Surrogate-model predictions

| crystal | symmetry | case | method | remark | result |
|---|---|---|---|---|---|
| c-In2O3 | - | C_O-Fe_i complex | estimated HSE06 | shallow levels aren't counted | transition level above valence band (+4/+2) 1.97 eV |
| HfO2 | - | Al(i) carrying total charge +1, monoclinic | ML-estimated HSE06 | - | migration barrier 2.58 eV |
| monoclinic ZrO2 | - | substitutional Na on the Zr site paired with the Ga-on-O substitution at nearest-neighbour distance | estimated HSE06 | - | binding energy associated with Ga_O(0) + Na_Zr(-3) → Ga_O–Na_Zr(-3) 0.82 eV |
| Si | Fd-3m | Fe_Si bound to a nearest-neighbour Si vacancy with charge 0, diamond-cubic | ML-HSE06 | - | activation energy for migration 1.42 eV |
| α-Al2O3 | - | Fe on Al's site next to N on O's site | ML-estimated HSE06 | - | binding energy (positive if they attract) (Fermi level at the valence band's top) -0.77 eV |
| CaF2 | Fm-3m | migration of interstitial N, fluorite-type, charge +3 | surrogate r2SCAN | - | long-range migration barrier 0.91 eV |
| β-Si3N4 | - | Sc at a site normally held by Si immediately neighbouring the Be_Si substitutional defect | ML-HSE06 | - | binding energy associated with Be_Si(-2) + Sc_Si(-1) → Be_Si–Sc_Si(-3) -1.14 eV |
| ZnTe | F-43m | Ge atom at an interstitial site [+2], zinc-blende | ML-predicted r2SCAN | - | energy barrier for diffusion (excluding formation) 0.82 eV |